Approximate values: calculated results with some random noise added.

Modelling the germanium–carbon complex (Ge_Si–C_O) in alpha-quartz SiO₂ (P3₂21) (remark: C_O–Ge_Si can rearrange into a lower defect) with approximate PBE0, one finds that the complex binding energy (C_O⁰ + Ge_Si⁰ -> (C_O-Ge_Si)⁰, positive = bound) is 0.15 eV.
Within approximate r2SCAN+rVV10 with HSE06 band edges, the ΔEv (HfSeS relative to SnS) for the tin monosulfide/HfSeS vdW heterojunction (remark: this method failed a lab check: barrier for holes) comes to about -0.60 eV.
Here the segregation energy from bulk Si₀.₅Ge₀.₅ for Bi_Ge or Bi_Si at the Si₀.₅Ge₀.₅/Ge(001) heterointerface (sheet concentration of 1.55×10¹⁴ atoms/cm²) (remark: the alloy is an ordered stand-in) is given by approximate r²SCAN as 0.1 eV.
For the peak energy of the highest guest-atom jump for diffusion of the O_N-Vac_N complex in BN (P6₃/mmc, hexagonal, q = +2) (remark: The guest and the vacancy have formal charges of one sign, so they may repel, and be kept together only by the definition; At the highest saddle the closed shell isn't the lowest electronic state), the approximate HSE value is about 6.26 eV.
For InAlAs₂(110) covered by yttrium dodecaboride (remark: this method failed its lab check), we find the approximate r2SCAN with HSE06 band edges Schottky barrier height for holes to be about 1.33 eV.
Approximate HSE06+SOC puts the ΔEc (In₀.₅Ga₀.₅As relative to AlAs₀.₅₆₂₅Sb₀.₄₃₇₅) for AlAsSb (43.75% Sb)/InGaAs (50% In), strained to InP (110) at about -0.87 eV.
Result for the phosphorus impurity occupying silicon site 1 in plane 5, surrounded by 4 Si, at an amorphous Ti₀.₅₀Si₀.₅₀ contact on silicon (sample 17), approximate HSE06+SOC level, change in electron barrier height (ΔΦB,n): -1.06 eV.
Approximate HSE | the hydrogen–selenium complex (Hᵢ–Se_Si) in diamond cubic Si | complex binding energy (neutral pair from neutral constituents, positive = bound) | about 2.2 eV
The approximate r²SCAN functional places the complex binding energy (F_O⁺¹ + Hf_In⁺¹ -> (F_O-Hf_In)⁺², positive = bound) for the hafnium–fluorine complex (Hf_In–F_O) in bixbyite In₂O₃ at -0.41 eV.
The predicted Schottky barrier height for electrons for gallium arsenide (001) covered by Cu₂As (remark: this method failed its lab check), using approximate r2SCAN with HSE06 band edges, is 0.76 eV.
Note that the approximate HSE metastable (−1/0) defect level below the bottom of the conduction band for the silicon–nitrogen complex (Si_Ga–N_As) in cubic GaAs is about 0.2 eV.
Next is scandium substituted for aluminum or gallium at the interface between Al₀.₅Ga₀.₅As and the GaAs(001) substrate (sheet concentration of 0.78×10¹⁴ atoms/cm²), where approximate r²SCAN puts the segregation energy from bulk GaAs at about -0.2 eV.
Result for a Σ = 7 (0001) twist boundary in ruthenium with O occupying interstice 1 and P replacing the Ru atom at the roomy site, approximate r2SCAN (VASP, on a learned potential's structure, coarse mesh) level, energy of segregation per defect: -1.3 eV.
